ML-r2SCAN+rVV10 gives melt-quenched amorphous Si₂₂B₁₈.₇O₃₃.₈N₂₅.₅ (remark: a learned potential made the glass) a Young's modulus of 99 GPa. ML-r2SCAN+rVV10 gives melt-quenched amorphous Sn-Ca-W-O (cation ratio Sn:Ca:W = 63:28:9) (remark: a learned potential made the glass) a Young's modulus of 99 GPa. ML-r2SCAN gives amorphous titanium-tantalum-calcium-tungsten (71 at.% Ti, 12 at.% Ta, 12 at.% Ca and 5 at.% W) (remark: a learned potential made the glass; the modulus is about 15% above a fully relaxed glass's) a Young's modulus of 69 GPa. ML-r2SCAN+rVV10 predicts that amorphous Mo72Nb21Bi7 oxide (remark: a learned potential made the glass) has a Young's modulus of 43.4 GPa. ML-r2SCAN predicts that amorphous tungsten-aluminum-phosphorus (46 at.% W, 28 at.% Al and 26 at.% P) (remark: a learned potential made the glass; the modulus is about 15% above a fully relaxed glass's) has a Young's modulus of 181 GPa. ML-r2SCAN predicts that melt-quenched amorphous iron-silicon-boron (56 at.% Fe, 5 at.% Si and 39 at.% B) (remark: a learned potential made the glass; the modulus is about 15% above a fully relaxed glass's) has a Young's modulus of 225 GPa. ML-r2SCAN+rVV10 gives melt-quenched amorphous germanium-silicon-tellurium-selenium (9 at.% Ge, 20 at.% Si, 44 at.% Te and 27 at.% Se) (remark: a learned potential made the glass) a Young's modulus of 15.4 GPa. ML-r2SCAN predicts that amorphous W65Si12Fe23 (remark: a learned potential made the glass; the modulus is about 15% above a fully relaxed glass's) has a Young's modulus of 210 GPa. ML-r2SCAN+rVV10 gives melt-quenched amorphous iron-silicon-carbon-hydrogen (9 at.% Fe, 49 at.% Si, 24 at.% C and 18 at.% H, density 2.464 g/cm³) (remark: a learned potential made the glass) a Young's modulus of 169 GPa. ML-r2SCAN predicts that amorphous iron-zirconium-boron (75 at.% Fe, 14 at.% Zr and 11 at.% B) (remark: a learned potential made the glass; the modulus is about 15% above a fully relaxed glass's) has a Young's modulus of 133 GPa. ML-r2SCAN predicts that melt-quenched amorphous cobalt-silicon-boron (57 at.% Co, 24 at.% Si and 19 at.% B) (remark: a learned potential made the glass; the modulus is about 15% above a fully relaxed glass's) has a Young's modulus of 199 GPa. ML-r2SCAN+rVV10 gives melt-quenched amorphous Ti-Si-Al-O (cation ratio Ti:Si:Al = 41:37:22) (remark: a learned potential made the glass) a Young's modulus of 89 GPa. ML-r2SCAN+rVV10 gives melt-quenched amorphous arsenic-tellurium-selenium (21 at.% As, 73 at.% Te and 6 at.% Se) (remark: a learned potential made the glass) a Young's modulus of 18.6 GPa. ML-r2SCAN predicts that a-Co₂NbB (remark: a learned potential made the glass; the modulus is about 15% above a fully relaxed glass's) has a Young's modulus of 198 GPa. ML-r2SCAN+rVV10 predicts that melt-quenched amorphous Si₂₁.₇Zr₁₄.₂B₁.₅O₄₀.₁N₂₂.₆ (remark: a learned potential made the glass) has a Young's modulus of 124 GPa. ML-r2SCAN+rVV10 predicts that amorphous Si80Ta17B3 oxide (remark: a learned potential made the glass) has a Young's modulus of 65 GPa.